formula & space group & method & compression modulus [GPa] \\
\hline
Pb2SeS & R-3m & ML-r²SCAN+D4 & 56 \\
Cr3 O16 Sb5 & Cc & ML-r²SCAN+U & 189 \\
Cl1 Li5 Te2 & Imm2 & ML-r²SCAN & 23 \\
Co1 Fe5 N6 & C2 & ML-r²SCAN & 155 \\
Cd1 Cs2 Se4 Sn1 & C2/c & ML-r²SCAN+rVV10 & 21 \\
I6 K4 Mg1 & Im$\bar{3}$m & ML-r²SCAN+rVV10 & 14 \\
Al1 Mn2 Ti4 & R$\bar{3}$m & ML-r²SCAN & 96 \\
Cu2 Ge1 S2 Se2 Zn1 & C2 & ML-r²SCAN & 75 \\
AuGeTe4 & C2/m & ML-r²SCAN+rVV10 & 58 \\
Ca2 Mn1 O6 Sn1 & P2$_1$/c & ML-r²SCAN+U & 178 \\
SrV2O4 & P4/mnc & ML-r²SCAN & 159 \\
Bi1 Ge1 Rh2 & Ibam & ML-r²SCAN & 141 \\
F4 Mn1 Na2 & Pmmn & ML-r²SCAN+U & 53 \\
Gd3 Lu1 O36 Ta12 & Cm & ML-r²SCAN & 173 \\
Co2 Hf3 Si1 & P4/mmm & ML-r²SCAN & 150 \\
Cd4Te3S & R3m & ML-r²SCAN+rVV10 & 46 \\